cubic Y2Ti2O7 (110)/orthorhombic BaTiO3 (100), fit 2 was studied in ML-r2SCAN+rVV10 with HSE06 band edges, where its barrier height for holes going from the film to the substrate equals -0.40 eV. Within ML-r2SCAN+rVV10 with HSE06 band edges, I41/amd ScVO4(101) on R-3c Ba3W2O9(11-20) is found to have a barrier height for holes going from the film to the substrate of -0.46 eV. Within ML-r2SCAN+rVV10 with HSE06 band edges, P-3m1 ZrSe2(0001) on P42/mnm TiO2(100), fit 2 is found to have a barrier height for holes going from the film to the substrate of 2.36 eV. Within ML-r2SCAN+rVV10 with HSE06 band edges, cubic Rb2O (110)/hexagonal BaAgSb (11-20) is found to have a barrier height for holes going from the film to the substrate of -1.87 eV. Within ML-r2SCAN+rVV10 with HSE06 band edges, rock-salt MgO (100)/SiC (111)A [F-43m], fit 3 is found to have a barrier height for holes going from the film to the substrate of -3.16 eV. F-43m ZnS(110) on P3121 Te(10-10), fit 2 was studied in ML-r2SCAN+rVV10 with HSE06 band edges, where its barrier height for holes going from the film to the substrate equals -1.63 eV. Within ML-r2SCAN+rVV10 with HSE06 band edges, cubic NaF (100)/rhombohedral CuInO2 (01-12) is found to have a barrier height for holes going from the film to the substrate of -4.49 eV. tetragonal SrHCl (001)/sulvanite-type Cu3TaTe4 (110) was studied in ML-r2SCAN+rVV10 with HSE06 band edges, where its barrier height for holes going from the film to the substrate equals -2.43 eV. orthorhombic Sb2S3 (100)/tetragonal CdZnTe2 (100) [zincblende (110)] was studied in ML-r2SCAN+rVV10 with HSE06 band edges, where its barrier height for holes going from the film to the substrate equals -0.83 eV. cubic AgBr (100)/tetragonal BaAl2Te4 (100) was studied in ML-r2SCAN+rVV10 with HSE06 band edges, where its barrier height for holes going from the film to the substrate equals 0.06 eV. fluorite CaF2 (110)/tetragonal BaSe3 (100) was studied in ML-r2SCAN+rVV10 with HSE06 band edges, where its barrier height for holes going from the film to the substrate equals -4.22 eV. Within ML-r2SCAN+rVV10 with HSE06 band edges, orthorhombic AlGaN2 (100) [wurtzite (11-20)]/orthorhombic Rb2PtS2 (001) is found to have a barrier height for holes going from the film to the substrate of -2.51 eV.